According to an ML model of a dielectric-dependent hybrid + spin-orbit coupling, the junction between YGaO<sub>3</sub> and BiGa<sub>0.25</sub>Sc<sub>0.75</sub>O<sub>3</sub> (substrate: LaScO<sub>3</sub>(001)) (remark: this method failed a lab check) has an E<sub>v</sub>(YGaO<sub>3</sub>) - E<sub>v</sub>(BiGa<sub>0.25</sub>Sc<sub>0.75</sub>O<sub>3</sub>) of -0.84 eV.

At the ML-r2SCAN with HSE06 band edges level, interstitial Tb in Tb2S3 (C2/m) (in the growth that favours it most) (remark: further charges may be stable) shows a defect formation energy E^f for a mid-gap Fermi level of -1.68 eV.

At the ML model of a learned potential level, amorphous Ti69Sb31 oxide shows a mass density (ρ) of 4.39 g cm⁻³.

At the ML-r2SCAN meta-GGA level, BeTa<sub>2</sub>Sb<sub>2</sub>O<sub>9</sub> (C2/c) shows a formation enthalpy of -2.44 eV per atom.

At the ML-r2SCAN with HSE06 band edges level, a film of dimolybdenum nitride on In<sub>2</sub>AsP (001) (remark: this method failed a lab check) shows an electron Schottky barrier of -0.06 eV.

At the ML-r2SCAN meta-GGA level, the point defect Vac<sub>Rh</sub>[0] in V<sub>2</sub>Rh<sub>3</sub>Ir<sub>3</sub> (Pm) (Rh-rich) shows a formation energy E<sub>f</sub> of 2.59 eV.

At the ML-r2SCAN with hybrid band edges level, a-ErGaO<sub>3</sub> deposited on 4H-SiC (remark: a learned potential made the glass; this method failed a lab check; 4f levels left out) shows a ΔE<sub>c</sub> (barrier for electrons) of -0.31 eV.

At the ML-r2SCAN+rVV10 level, amorphous indium tin gallium oxide (In<sub>0.62</sub>Sn<sub>0.29</sub>Ga<sub>0.09</sub>O<sub>1.645</sub>) (remark: a learned potential made the glass) shows an energy of formation ΔE<sub>f</sub> of -1.79 eV per atom.

At the ML-r2SCAN+rVV10 with HSE06 band edges level, ferroelectric orthorhombic hafnium oxide (100) with an YZn (111) overlayer (remark: this method failed a lab check) shows an electron Schottky barrier of 1.24 eV.

At the ML-r2SCAN+rVV10 with HSE06 band edges level, beryllium selenide (110) with an YIr<sub>2</sub> (100) overlayer (remark: this method failed a lab check) shows an electron Schottky barrier of 1.54 eV.

At the ML-HSE06, on the structure from r2SCAN level, EuInO<sub>3</sub> (P6<sub>3</sub>cm) shows a clamped-ion dielectric permittivity ε(∞) of 4.07.

According to an ML model of a dielectric-dependent hybrid + spin-orbit coupling, the junction between KNb<sub>0.5</sub>Sb<sub>0.5</sub>O<sub>3</sub> and SrZr<sub>0.25</sub>Ti<sub>0.75</sub>O<sub>3</sub> (substrate: SrTiO<sub>3</sub>(001)) (remark: this method failed a lab check) has an E<sub>c</sub>(SrZr<sub>0.25</sub>Ti<sub>0.75</sub>O<sub>3</sub>) - E<sub>c</sub>(KNb<sub>0.5</sub>Sb<sub>0.5</sub>O<sub>3</sub>) of -0.66 eV.

According to ML-r2SCAN+U and HSE06, Ba2HfGeO6 (I4/mmm) has a static ε<sub>r</sub> of 23.8.

According to ML-r2SCAN meta-GGA, NiIn<sub>5</sub>Se<sub>8</sub> (F-43m) has a predicted band gap E<sub>g</sub> of 0.00 eV.

According to ML-HSE06 + spin-orbit coupling, AlAs0.25P0.75/In0.5625Al0.4375As on InP(001) (remark: this method failed a lab check) has an E<sub>c</sub>(In<sub>0.5625</sub>Al<sub>0.4375</sub>As) - E<sub>c</sub>(AlAs<sub>0.25</sub>P<sub>0.75</sub>) of 0.13 eV.

According to an ML model of the study of adsorption in HSE06 (starting from r2SCAN's structures), the (11-2) facet of Ca<sub>5</sub>ZrN<sub>4</sub> (C2/m) has an O adsorption energy (HSE06) of -2.62 eV.

According to ML-DFT (PBEsol), GdRhSi3 (I4mm) has an electron-phonon resistivity at 300 K of 29.1 uOhm cm.

At the ML-r2SCAN meta-GGA level, LaIn<sub>4</sub>Zn<sub>8</sub> (I4/mmm) shows a plasma frequency of 5.31 eV.

According to ML-r2SCAN with HSE06 band edges, interstitial S in Ba3SeO6 (P21/c) (in the growth that favours it most) (remark: further charges may be stable) has a defect formation energy E^f for a mid-gap Fermi level of 4.79 eV.

According to ML-r2SCAN meta-GGA, the (210) facet of Zr<sub>2</sub>TiTaO<sub>6</sub> (Fm-3m) has a vacuum work function of 3.17 eV.

At the ML-r2SCAN+rVV10 with HSE06 band edges level, I41/amd YPO4(110) on Aea2 Si2CN4(100), fit 2 shows an E<sub>v</sub>(YPO<sub>4</sub>) - E<sub>v</sub>(Si<sub>2</sub>CN<sub>4</sub>) of -2.07 eV.

At the ML-HSE06 + spin-orbit coupling level, the junction between In<sub>0.8125</sub>Al<sub>0.1875</sub>As<sub>0.5</sub>P<sub>0.5</sub> and In<sub>0.875</sub>Ga<sub>0.125</sub>As<sub>0.75</sub>P<sub>0.25</sub> (substrate: GaAs<sub>0.8125</sub>P<sub>0.1875</sub>(001)) (remark: this method failed a lab check) shows an E<sub>v</sub>(In<sub>0.8125</sub>Al<sub>0.1875</sub>As<sub>0.5</sub>P<sub>0.5</sub>) - E<sub>v</sub>(In<sub>0.875</sub>Ga<sub>0.125</sub>As<sub>0.75</sub>P<sub>0.25</sub>) of -0.28 eV.

At the ML-r2SCAN meta-GGA level, Ti<sub>3</sub>Ag<sub>2</sub>SeS<sub>9</sub> (Pm) shows an electronic contribution to the dielectric constant from r2SCAN of 10.9.

According to ML-r2SCAN+rVV10, the point defect V<sub>Hg</sub>[0] in Rh<sub>2</sub>HgSiTe<sub>4</sub> (I-42m) (Hg-rich) has a formation energy E<sub>f</sub> of 0.51 eV.

According to ML-r2SCAN+rVV10 with HSE06 band edges, the sodium chloride (001)–barium (110) interface has an electron Schottky barrier of 0.87 eV.

According to ML-r2SCAN meta-GGA, an amorphous SiO<sub>2</sub>/HfO<sub>2</sub> gate stack with 75% Tb–25% Na oxide dipole layer (remark: a learned potential made the glass; this method failed a lab check; the HfO2 is largely crystalline) has a gate threshold voltage shift of -0.822 V.

At the ML-r2SCAN meta-GGA level, Ti<sub>4</sub>VC<sub>4</sub> (Pnma) shows a formation enthalpy of -0.88 eV per atom.

At the ML-r2SCAN meta-GGA level, Ba2RhTaO6 (P63/mmc) shows an effective mass of electrons of 1.44 mₑ.

According to ML-r2SCAN+rVV10, InSb<sub>2</sub>Se<sub>4</sub>Cl (C2/m) has a hole effective mass of 0.75 mₑ.

According to ML-DD-RSH-CAM, the point defect Se<sub>In</sub> in BaIn<sub>4</sub>Se<sub>7</sub> (Pmn2<sub>1</sub>) (remark: further charges may be stable) has a (+1/0) charge transition level above the VBM of 0.99 eV.

At the ML-r2SCAN meta-GGA level, the (120) facet of LiHg<sub>2</sub>GaSe<sub>4</sub> (Pna2<sub>1</sub>) shows a surface energy per unit area of 0.25 J/m².

At the ML-r2SCAN with HSE06 band edges level, MgRh on AlN(10-10) (remark: this method failed a lab check) shows an electron Schottky barrier of 2.99 eV.